Surrogate-model predictions for materials that may not exist.

ML-r²SCAN and r²SCAN+rVV10 run on C₁₀H₁₆Sc₄Ta₂O₁₀ (P-1, no. 2) finished: static εr = 6.25
ML-r²SCAN+rVV10 with HSE06 band edges run on strontium orthotitanate (001) [I4/mmm]/potassium azide (112) [I4/mcm] junction finished: barrier height for holes going from the film to the substrate = 0.79 eV
ML-DFT (r2SCAN) run on Ga₇Mg₁₄Ca₂As₈Se (Pmmn, no. 59) finished: predicted energy band gap = 0.00 eV
an ML model of the study of a defect (r²SCAN, against HSE06's band edges) run on zinc oxide (P6₃mc, no. 186), P at an interstitial site (Pᵢ) (remark: further charges may be stable) finished: ΔEf of the defect at midgap under optimal growth conditions for its formation = 2.30 eV
ML-DFT (r2SCAN) run on amorphous LaO₀.₇₈₂N₀.₄₇₉ (remark: a learned potential made the glass) finished: εs = 28.0
ML-DFT (r2SCAN) run on CdMg₈Na₇OF₂₃ (101) surface (Pm, no. 6) finished: surface energy = 0.68 J m⁻²
ML-DFT (r2SCAN) run on amorphous Si₅₉H₄₁ (at.%, density 2.072 g/cm³) (remark: a learned potential made the glass) finished: εs = 11.7
ML-r²SCAN+rVV10 run on YSr₄Te₅ (I4/m, no. 87) finished: predicted energy band gap = 0.00 eV
ML-r²SCAN+rVV10 run on RbNdS₂(0001) [R-3m] with a Ba₃Nb₂O₈(0001) [R-3m] overlayer (remark: this method failed a lab check) finished: separation work = 0.69 J m⁻²
ML-r²SCAN with HSE06's shift run on amorphous Sb27Si23Se50 (remark: a learned potential made the glass; this method failed a lab check) finished: predicted Tauc gap = 1.21 eV
ML-r²SCAN+rVV10 with HSE06 band edges run on molybdenum mononitride (11-20) [P6₃mc]/LiAlSi(110) [F-43m] interface (remark: this method failed a lab check) finished: φBn = 0.13 eV
ML-hybrid DFT (HSE06) run on amorphous Si77La23 oxide (remark: a learned potential made the glass) finished: predicted electronic band gap taking tail states into account = 5.83 eV
ML-r²SCAN+U+rVV10 run on Fe₂CaCsCl₈ (P-1, no. 2) finished: hole eff. mass = 26.6 m0
ML-DFT (r2SCAN) run on SnCePN (R-3m, no. 166), neutral Ce vacancy (VCe), Ce-rich regime finished: formation enthalpy = 6.58 eV
ML-DFT (r2SCAN) run on MoW₇ (01-15) surface (R-3m, no. 166) finished: work function φ = 4.39 eV
ML-r²SCAN+rVV10 with HSE06 band edges run on trinickel silicide (100) [Pm-3m]/magnesium cyanamide (01-12) [R-3m] interface (remark: this method failed a lab check) finished: φBn = 2.34 eV
ML-r²SCAN+rVV10 run on BeMg₂Ca₆Ba₃Te₁₂ (110) surface (C222₁, no. 20) finished: surface energy = 0.56 J m⁻²
ML-hybrid DFT (HSE06) run on ZrCa₂O₄ (110) surface (Pbam, no. 55), from the bulk band edges finished: ionization energy = 4.98 eV
ML-r²SCAN+rVV10 run on hafnium silicate (101) [I4₁/amd] with a nickel antimonide (10-10) [P6₃/mmc] overlayer, fit 2 (remark: this method failed a lab check) finished: separation work = 0.56 J m⁻²
ML-r²SCAN+rVV10 run on amorphous Zr₇₄N₂₆ (density 2.450 g/cm³) (remark: a learned potential made the glass) finished: Young's modulus = 132 GPa
ML-DFT (r2SCAN) run on Sn₄Zr₁₅Y (P4/mmm, no. 123) finished: predicted energy band gap = 0.00 eV
ML-DFT (r2SCAN) run on amorphous Co22Mo54B24 (remark: a learned potential made the glass) finished: ρ = 9.09 g/cm³
ML-DFT (r2SCAN) run on Ni₄Ti₃Sc₄Zr (I-4, no. 82) finished: ħω_p = 1.64 eV
ML-r²SCAN+rVV10 with HSE06 band edges run on indium(101)/1L-SnS contact (remark: this method failed a lab check) finished: φBn = 0.76 eV